Estimates, from a fitted model

# ML-estimated band gap [eV]; ML-estimated characteristic Debye temperature [K]; ML-estimated coefficient of thermal conductivity [W m⁻¹ K⁻¹]; ML-estimated average atomic volume [Å³]; ML-estimated energy of formation [eV per atom]
Mo0.25W0.75O3 2.6 374 4.9 13.85 -2.12
Cr1.88Ga0.12O3 3.2 693 10 9.66 -2.35
Eu2SiSe5 1.4 206 1.2 25.4 -1.47
Zn1.1Ga1.8Si0.05Ge0.05O4 4.6 516 7.1 10.85 -2.18
La1.3Y0.7O3 5.2 390 3.9 16.85 -3.81
Ag6MgO4PPr 1.7 250 0.9 15.35 -1.33
TaClO4 4.2 246 2.6 15.63 -1.36
Gd6Pr4O24Se3 4.3 379 1.7 13.90 -2.98
tetragonal GaP5O14 (I-4, no. 82) 7.1 438 2.7 13.07 -2.35
Sr2Al2Se5 3.3 232 0.9 26.8 -1.66
Sr2Nd2Se3O2 2.7 240 1.5 23.8 -2.77
CH5N2SnBr2.97Cl0.03 (Pm-3m) 2.6 167 1.1 17.45 -0.40
Ag2CdZn2.94Mg0.06Ga2S8 2.6 281 1.4 21.2 -0.80
cubic Ba0.18Pb0.82Se (Fm-3m, no. 225) 0.60 174 0.9 29.9 -0.79
cubic Y2O2.94S0.06 (Ia-3, no. 206) 5.5 487 10 15.00 -3.95
Ca6Hg2GeB4O16 4.0 388 1.8 12.58 -2.70
Cu2ZnSn0.06Ge0.94S4 2.1 344 3.4 18.84 -0.58
K2Pd(ClBr2)2 1.6 152 0.75 28.9 -1.18
Cd0.95Mg0.05Ga2S4 3.5 282 2.5 22.4 -0.90
TmCdPO 1.9 311 3.2 17.67 -1.98
Yb6WS12 1.8 257 1.3 21.6 -1.85
MnK2H9 3.5 347 2.3 12.16 -0.12
Ti0.9Zr0.1TlS2 1.0 206 0.9 21.7 -1.16
monoclinic AgGeIn2KS6 (Cc, no. 9) 2.6 208 0.66 25.1 -0.75